Estimated by a model fitted to DFT

Within surrogate HSE06, the (Al_Zr + Si_Zr) complex in monoclinic ZrO2 is found to have a binding energy of the complex for (Al_Zr–Si_Zr)^{•} formed from Al_Zr^{×} + Si_Zr^{•} (isolated defects minus complex) of 0.81 eV.

The (P_Si + Be_i) complex in Si was studied in ML-HSE06, where its binding energy of the complex for (P_Si–Be_i)^{•} formed from P_Si^{•} + Be_i^{×} (isolated defects minus complex) equals 0.28 eV.

The (O_C + Cl_i) complex in 3C-SiC was studied in ML-predicted HSE06, where its binding energy of the complex for neutral pair from neutral constituents (isolated defects minus complex) equals 2.93 eV.

Within ML-HSE06, the (Be_Hf + La_Hf) complex in monoclinic HfO2 is found to have a binding energy of the complex for Fermi level in the middle of the gap (isolated defects minus complex) of 0.28 eV.

Br on N's site next to Zn on Ga's site in wurtzite GaN (P63mc) was studied in ML-HSE06, where its binding energy of the complex for (Br_N–Zn_Ga)^{•} formed from Br_N^{••} + Zn_Ga′ (isolated defects minus complex) equals 1.53 eV.

The (Ga_Al + Nb_Al) complex in sapphire (Al2O3) was studied in surrogate HSE06, where its binding energy of the complex for (Ga_Al–Nb_Al)′ formed from Ga_Al^{×} + Nb_Al′ (isolated defects minus complex) equals 0.34 eV.

Within ML-estimated HSE06, the (B_Ge + Sb_Ge) complex in Ge is found to have a binding energy of the complex for Fermi level at the conduction band minimum (isolated defects minus complex) of 0.34 eV.

Within ML-estimated HSE06, Ag on Mg's site next to Zn on Mg's site in MgO (Fm-3m) is found to have a binding energy of the complex for (Ag_Mg–Zn_Mg)^{••} formed from Ag_Mg^{•} + Zn_Mg^{•} (isolated defects minus complex) of -0.17 eV.

Within ML-HSE06, the (Cd_Ge + Ni_i) complex in rutile GeO2 (P4_2/mnm) is found to have a binding energy of the complex for (Cd_Ge–Ni_i)′ formed from Cd_Ge′′ + Ni_i^{•} (isolated defects minus complex) of 1.24 eV.